Approximate values from a learned model for possibly hypothetical materials (not simulated directly).

Cu4 F1 Na1 O9 Ta2 in R3̄m, rhombohedral | ML-r²SCAN | VB1–VB2 splitting in the spin channel of the VBM: 0.00 eV
Co1 F6 Li1 Sr1 in P2₁2₁2, orthorhombic | ML-r2SCAN+U | VB1–VB2 splitting in the spin channel of the VBM: 0.00 eV
PbNbIrO6 in P-31c | ML-r2SCAN+U | VB1–VB2 splitting in the spin channel of the VBM: 0.05 eV
F6 Ti1 U1 in C2/m, monoclinic | ML-r2SCAN+U+rVV10 | VB1–VB2 splitting in the spin channel of the VBM: 0.07 eV